Estimates, from a fitted model

Columns: ML-estimated enthalpy of formation [eV/atom]; ML-estimated volume per atom [Å³]; ML-estimated thermal conductivity [W/(m K)]; ML-estimated Debye temperature [K]; ML-estimated bulk modulus [gigapascals]
Cu2BaSnTe4 is -0.64 30.9 0.9 184 33.5
Y4Hf3O12 is -3.93 12.97 2.7 493 168
IrGa0.1Si0.9 is -0.61 13.89 14 322 235
NiSn2 is -0.24 19.43 52 243 96
La11Ge19 is -0.78 23.8 8 276 71
NBr3 is 0.20 29.6 1.3 121 8.0
R-3m Bi2Se2.63Te0.37 is -0.28 29.1 0.9 177 42.4
Ir0.91Se1.88O0.12 is -0.41 18.95 4.6 247 122
Rb2NaLaCl6 is -2.44 31.8 0.79 190 18.5
V0.95Nb0.05S1.043 is -1.14 14.32 5.3 461 115
Y2Pd2O7 is -2.17 11.71 5.9 503 199
Sb3Ru5 is -0.13 16.67 9 307 182
DyInO3 is -2.92 13.99 9 406 165
Ia-3d Cs3Na3Sc2F12 is -3.57 17.08 1.3 296 35.5
Y3Sb2 is -1.17 27.3 4.1 253 70
Im-3 Fe0.5Co0.5As2.92 is -0.22 17.03 6.1 406 121
P-1 CaB4S6Cl2 is -0.96 20.9 2.2 280 22.5
Cu2C2 is 0.48 11.73 20 404 105
RhPd2 is 0.04 14.39 80 348 212
OsGe3 is -0.10 16.40 7.5 352 151
Yb2MnSiP2O11 is -3.08 11.74 3.0 473 131
LuHg2 is -0.46 22.5 24 175 78
Im-3 CrSb3 is -0.06 23.6 5.2 249 70
SrCe0.9La0.1O2.975 is -3.52 15.80 3.0 400 110